Within ML-r²SCAN+rVV10, the YCoMnMo<sub>4</sub>B<sub>7</sub>Te<sub>7</sub>SeS<sub>7</sub>Br<sub>3</sub>Cl<sub>3</sub> (0001) surface [No. 147] is found to have an ionisation energy of 5.66 eV.